# Properties predicted by machine learning for known or invented materials

* hexagonal NbN(10-11)/Zr9S2(001): ML-r2SCAN+rVV10 (remark: this method failed a lab check) work of separation 4.14 J/m²
* Ca3Ga4O9 (Cmm2, orthorhombic), F_i: an ML model of the study of a defect (r2SCAN, against HSE06's band edges) (remark: further charges may be stable) defect's formation energy in mid-gap, under the growth that favours it 1.21 eV
* Cu2HgSnSe2S2 (Fmm2, orthorhombic): ML-r²SCAN (remark: without LO-TO splitting) highest zone-center phonon 307 cm⁻¹
* La2(MoO4)3 (R-3), (0001) surface, from the bulk band edges: ML-HSE ionization energy 9.11 eV
* Sc2ZrMoN4 (Pmmn), (001) surface: ML-r²SCAN ionization energy 3.01 eV
* Ge(100) contacted by TaAs(101), coincidence cell 3: ML-r2SCAN+rVV10 with HSE06 band edges (remark: this method failed a lab check) electron barrier 0.61 eV
* a-SnGeSb (atomic ratio Sn:Ge:Sb = 44:17:39): ML-r2SCAN+rVV10 (remark: a learned potential made the glass) density 6.13 g/cm³
* a-MoCNH (atomic ratio Mo:C:N:H = 31:20:15:34, ρ = 2.080 g/cm³): ML-r2SCAN+rVV10 (remark: a learned potential made the glass) formation energy -0.01 eV/atom
* TbCo2Ge2 (P4/mmm, tetragonal): ML-GGA-PBEsol phonon-limited resistivity at 300 K 20.2 μΩ cm
* amorphous Sn81Pb10Co9 oxynitride with 42% N: ML-r²SCAN (remark: a learned potential made the glass) static dielectric constant 21.3
* La5CuAl19 (I4mm): ML-r²SCAN shear modulus 39.1 GPa
* MoRu6Al5 (Immm), (001) surface: an ML model of the study of adsorption in HSE06 (starting from r2SCAN's structures) adsorption energy of OH by HSE06 -0.54 eV